Surrogate-model predictions

ML-r²SCAN+rVV10 run on film of CoAl(110) on MgCu2(110) finished: work of separation = 3.31 J/m^2
ML-r²SCAN+rVV10 run on film of MgB4(100) on Li2PdO2(001) finished: work of separation = 1.32 J/m^2
ML-r²SCAN+rVV10 run on Cmcm ScGe(010) on I4/mcm TiSb2(101) finished: work of separation = 1.6 J/m^2
ML-r²SCAN+rVV10 run on Ta(110) on TaSi2(11−21) (remark: this method has passed no lab check, and failed one on pairs that react) finished: work of separation = 4.47 J/m^2
ML-r²SCAN+rVV10 run on film of NbRh3(111) on rhombohedral Al2O3(0001) (remark: this method failed a lab check: work of separation) finished: work of separation = 2.15 J/m^2